Learned estimates of DFT results for real and hypothetical materials:

Formula; Symmetry; Method; Energy separation to the next conduction band [eV]
monoclinic Mg₃Se₂O₆Cl₂; C2, no. 5; ML-r2SCAN meta-GGA; 0.27
rhombohedral Sc₂Mn₂S₅; R3m, no. 160; ML-r²SCAN+rVV10; 0.27
monoclinic SrP₄O₁₁; P2₁/c, no. 14; ML-r2SCAN meta-GGA; 0.69
orthorhombic Nb₃NaK₂O₉; Imm2, no. 44; ML-r2SCAN meta-GGA; 0.09
monoclinic C₉H₁₅ClN₂O₃; P2₁, no. 4; ML-r²SCAN+rVV10; 0.01
orthorhombic SnMg₃Na₇PO₇; Pbcn, no. 60; ML-r2SCAN meta-GGA; 1.11
monoclinic C₆H₅NO₄Se; P2₁/c, no. 14; ML-r²SCAN+rVV10; 0.00
cubic RuAs₁₂O₂₀; I23, no. 197; ML-r2SCAN meta-GGA; 0.04
trigonal Sr₃Ba₂O₅; P3̄m1, no. 164; ML-r2SCAN meta-GGA; 0.79
monoclinic Cs₁₂Mo₇H₄WO₃₂; P2₁/m, no. 11; ML-r2SCAN meta-GGA; 0.00
orthorhombic LuTeBr; Pmmn, no. 59; ML-r²SCAN+rVV10; 0.14
Mg2Tl3VTe2S4; P21; ML-r²SCAN+rVV10; 0.06
orthorhombic BiLiTe₂; Fdd2, no. 43; ML-r²SCAN+rVV10; 0.23
triclinic In₂CaSrK₄As₅; P1, no. 1; ML-r²SCAN+rVV10; 0.68
monoclinic BiCuSrOSe₂; P2₁/m, no. 11; ML-r2SCAN meta-GGA; 0.14
orthorhombic Sr₃NBr₃; Ama2, no. 40; ML-r²SCAN+rVV10; 0.35
monoclinic K₂Se₂O₇; C2/c, no. 15; ML-r2SCAN meta-GGA; 0.63
tetragonal PbAgTlI₆; P4₂nm, no. 102; ML-r2SCAN meta-GGA; 0.12
tetragonal Rb₂SeBr₂F₄; I4/mmm, no. 139; ML-r2SCAN meta-GGA; 0.77
monoclinic HfLiCsS₃; P2₁/m, no. 11; ML-r2SCAN meta-GGA; 0.34
Y3O2(SeO3)2Cl; Pnma; ML-r2SCAN meta-GGA; 0.01
cubic AlNaK₂H₆; Fm3̄m, no. 225; ML-r2SCAN meta-GGA; 2.64
monoclinic C₁₂H₁₅Cl₂NSe₂S; Cc, no. 9; ML-r²SCAN+rVV10; 0.00
trigonal Al₃NbSr₄Si₂O₁₅; P321, no. 150; ML-r2SCAN meta-GGA; 0.08